compound & space group & case & functional & remark & result \\
\hline
CoAsTe & P213 & As_i, at the chemical potential limit most favorable to the defect & ML-r2SCAN with HSE06 band edges & further charges may be stable & defect formation energy at mid-gap 3.8 eV \\
Ra2Cu6BC5N3 & P-3m1 & - & ML-GGA-PBEsol & - & bulk resistivity at room temperature 26 micro-ohm cm \\
a-Hf0.74La0.23Al0.03O1.01N0.57 & - & - & ML-r2SCAN with HSE06's shift & a learned potential made the glass; this method failed a lab check & estimated Tauc optical gap 3.5 eV \\
NbZn2Al(111) & P4/mmm & - & ML-r²SCAN & - & O adsorption energy (r2SCAN) -1.8 eV \\
LaCa3Li4 & P4/mmm & - & ML-r²SCAN & - & bulk modulus 18 GPa \\
SrBiO(BO3) & P21/c & Si_B & ML-r2SCAN with HSE06 band edges & further charges may be stable & (0/1+) level relative to the valence band maximum 3.2 eV \\
Pd2PtS6 & C2/m & - & ML-HSE06 & - & estimated E_gap 1.2 eV \\
a-Ge27Si59Te14 (at.%) & - & - & ML-r2SCAN+D3 & a learned potential made the glass & formation energy E_f -0.1 eV/atom \\
amorphous ZrO2–crystalline Nb3Pd interface & - & - & ML-r²SCAN & a learned potential made the glass & work of separation with slabs frozen at the interface geometry 3.3 J m⁻² \\
titanium pyroarsenate & C2/c & Ru_As & ML-HSE06 & further charges may be stable & (0/1+) level relative to the valence band maximum 2.2 eV \\
W3O2F4 & P21/c & - & ML-r2SCAN+U & - & bulk modulus 72 GPa \\
KO3 & I4/mcm & - & ML-HSE06 & - & optical dielectric constant 2.2 \\